Machine-learning estimates, not calculations

Compound, Space group, System, Theory, Remark, Result
monoclinic HfO2, "P21/c, #14", defect pair of the nickel interstitial and a native oxygen interstitial, ML-HSE06, shallow levels aren't counted, E(2+/3+) - E_VBM 1.01 eV
hexagonal BN, -, defect pair of a hafnium substitutional on boron and the sodium interstitial, surrogate HSE06, shallow levels aren't counted, E(-/0) - E_VBM 5.53 eV
quartz (SiO2), "P3221, #154", defect pair of an aluminum substitutional on silicon and an iron substitutional on silicon, ML-predicted HSE06, shallow levels aren't counted, E(0/+) - E_VBM 0.51 eV
HfZrO4, "Pc, #7", "defect pair of a boron substitutional on zirconium and a germanium substitutional on hafnium, an ordered alloy", ML-estimated HSE06, shallow levels aren't counted, E(4-/3-) - E_VBM 5.57 eV